| compound | symmetry | theory | electron effective mass in the ab plane [mₑ] |
|---|---|---|---|
| Ba$_3$Se$_5$Zr | I4/mcm, tetragonal | ML-r2SCAN+rVV10 | 1.6 |
| Li$_6$NbO$_6$Rb | R$\bar{3}$m, rhombohedral | ML-r2SCAN | 5 |
| KLi7RhICl14 | R-3 | ML-r2SCAN+rVV10 | 8 |
| Al$_5$La$_9$S$_{21}$ | R3, rhombohedral | ML-r2SCAN | 6 |
| F$_6$Ga$_2$V | P4$_2$/mnm, tetragonal | ML-r2SCAN+U | 0.8 |
| OS$_3$W$_2$ | P3m1, trigonal | ML-r2SCAN+rVV10 | 0.5 |
| Cs3Sb | P63/mmc | ML-r2SCAN+rVV10 | 0.23 |
| Rb2CsP | P63/mmc | ML-r2SCAN+rVV10 | 0.21 |